A fitted model's guesses for possibly hypothetical materials (not calculations):

When ScAl2Ge2 (P-3m1) is calculated with ML-r2SCAN (remark: probably metallic, and in good metals electrons carry most of the heat), the minimum lattice thermal conductivity is 0.91 W/(m·K).
We ran ML-r2SCAN+rVV10 on P4/nmm NaMgAs(001) on R-3c Al2O3(11-23) and found that its interface dipole is -1.38 eV.